About these data: all values are estimated by a machine-learned model of the named method and are neither calculated nor measured. Some random noise has been added.

System: the nearest-neighbour pair of the Cr interstitial and substitutional Re on the Si site in SiGe; functional: ML-HSE06; pair binding energy (energy of the isolated neutral defects minus that of the neutral pair): 2.2 eV.
In the case of the defect in silicon made by adding an extra Sc atom between lattice sites to a vacant site bordered by two In in substitutional positions, the interstitial trapping energy (energy before capture minus energy after, neutral charge states throughout) from ML-HSE06 is 2.3 eV.
Note on one Co atom in an interstitial position added to a vacancy whose nearest neighbours include two Se in silicon: attachment energy (one extra neutral interstitial joining a neutral cluster, positive if bound) with ML-HSE06 is 2.5 eV.
The ML-HSE06 functional places the capture energy (drop in energy on adding one neutral interstitial to the neutral cluster) for Ni at an interstitial site held at a complex of one vacancy and three Al on adjoining lattice sites in Si (Fd-3m) at about 1.9 eV.
The short answer is that the ML-HSE06 pairing energy (isolated neutral defects minus neutral pair, positive if bound) for the first-neighbour pair formed by an interstitial Mn atom and the Zr_i defect in germanium is 1.92 eV.
Within ML-HSE06, the total binding energy (fully separated minus clustered, neutral charge states throughout) for a vacancy whose nearest neighbours include one Bi and two N in Ge comes to about 5.19 eV.
Q: What is the ML-HSE06 neutral-interstitial binding energy for a vacant site bordered by three Sb in substitutional positions in Ge (Fd-3m) after capturing N at an interstitial site? A: 1.6 eV.
For SiGe, ordered as zinc blende (the real alloy is random) containing interstitial Ta and P substituting for Ge as nearest neighbours, we find the ML-HSE06 binding energy (cost of moving the two defects far apart, all species neutral) to be 0.2 eV.
The predicted defect-pair binding energy (all species neutral, positive for attraction) for the nearest-neighbour pair of Zr on a host lattice site and substitutional Pt on the Si site in Si, using ML-HSE06, is 1.62 eV.
When one Fe atom in place of a host Si atom and an extra Ag atom between lattice sites on neighbouring sites in silicon is treated with ML-HSE06, the defect binding energy (pair and separate parts all uncharged, positive means bound) is 2.2 eV.
System: a vacancy decorated with one Mg and three Ga on adjacent substitutional sites in silicon (remark: all defects neutral); functional: ML-HSE06; total vacancy-dopant binding energy: 6.4 eV.
System: substitutional Cd in the first coordination shell of the Cr-on-Ge substitution in germanium; functional: ML-HSE06; neutral-pair binding energy (positive when the pair is more stable than its separate neutral parts): about 0.20 eV.
With the ML-HSE06 functional, the stepwise interstitial binding energy for a single Cu interstitial added to a monovacancy with two Sb substituted in its first shell in silicon (remark: all defects neutral) works out to about 3.0 eV.
Our ML-HSE06 estimate of the pair stabilization energy (energy saved by combining two neutral defects into a neutral complex) for one O atom in place of a host Si atom in the first coordination shell of the O_i defect in SiGe, ordered as zinc blende (the real alloy is random) is 1.87 eV.
The ML-HSE06 binding energy (separated minus paired, all defects neutral) for the Cd_Ge substitutional defect directly beside an extra B atom between lattice sites in SiGe, ordered as zinc blende (the real alloy is random) is 2.1 eV.
At the ML-HSE06 level, the binding energy for substitutional Nb on the Ge site with Pt at a site normally held by Ge as its nearest neighbour in SiGe, ordered as zinc blende (the real alloy is random) (remark: all defects neutral) is 1.35 eV.
Turning to a monovacancy with one Sn substituted in its first shell in silicon after capturing one vanadium atom in an interstitial position, the ML-HSE06 interstitial trapping energy (energy before capture minus energy after, neutral charge states throughout) amounts to about 2.2 eV.
For the defect in Ge made by adding an extra W atom between lattice sites to the dopant-decorated vacancy N3V, ML-HSE06 gives the trapping energy (energy released when the neutral cluster binds one more neutral interstitial) as about 3.93 eV.
